Rough figures, taken from calculations and perturbed at random

When N on O's site next to Sn on Si's site in α-quartz SiO2 (P3221) is calculated with approximate HSE06, the pair binding energy for neutral pair from neutral constituents (> 0 is attractive) is 0.44 eV.